# Neural-network predictions for possibly hypothetical materials (not calculations)

We ran ML-hybrid DFT (HSE06) on HgIn2As2 [I4/mmm] and found that its estimated VBM–CBM gap is 0.00 eV.
We ran an ML model of a dielectric-dependent hybrid + SOC on PbSn₀.₅Hf₀.₅O₃/BaTi₀.₇₅Hf₀.₂₅O₃, coherently strained to (001)-oriented Ca₀.₅Pb₀.₅HfO₃ (remark: this method failed a lab check) and found that its band offset VBM(PbHf₀.₅Sn₀.₅O₃) − VBM(BaHf₀.₂₅Ti₀.₇₅O₃) is 0.59 eV.
We ran ML-DFT (r2SCAN) on CoSi in contact with a-SiO₂ (remark: a learned potential made the glass; this method failed a lab check) and found that its metal gate effective work function is 4.41 eV.
When Ag with Hg in solid solution (400 K) is calculated with ML-DFT (r2SCAN), the grain boundary segregation free energy is -0.15 eV.